Wherever a method is named below, the value is a machine-learned estimate of what it would give, not a calculation or measurement. Some random noise has been added.

Next is As replacing Ti paired with Fe replacing Ti (As_Ti–Fe_Ti) in rutile TiO2, where ML-HSE06 puts the complex binding energy (energy cost of separating the pair) for neutral pair from neutral constituents at about 2.91 eV.
As for the Zn(0001)/rutile-structured TiO$_{2}$(110) boundary decorated with 1.0e15 atoms/cm² of Cl (remark: this method failed a lab check: a work of adhesion's change between two substrates), the relaxed work of adhesion with ML-r²SCAN+rVV10 comes out at 0.68 J m⁻².
With exchange and correlation described by ML-r²SCAN+rVV10, the relaxed work of separation for the CuAu(101)/ZnF$_{2}$(110) interface after the addition of 3.2 atoms/nm² of Cl (remark: this method failed a lab check: a work of adhesion's change between two substrates) is 0.5 J m⁻².
If ML-HSE06 is used for the defect in diamond cubic Si made by adding a single Nb interstitial to a monovacancy with three S substituted in its first shell (remark: all defects neutral), the resulting interstitial-to-cluster binding energy is about 1.88 eV.
The entry for an overlayer of Al$_{3}$Sc(111) on C49-structured TiSi$_{2}$(001) with 11.9 C atoms per square nanometre at the buried interface (remark: not checked against measurements) records the ML-r2SCAN film-substrate work of separation (including relaxation, with the impurity remaining on the surface where it is more stable) as about 1.90 J m⁻².
For a defect pair of chlorine at the nitrogen position and fluorine at the nitrogen position (Cl_N–F_N) in zinc-blende BN, the ML-HSE06 binding energy (positive if they attract) (between neutral defects) is 1.6 eV.
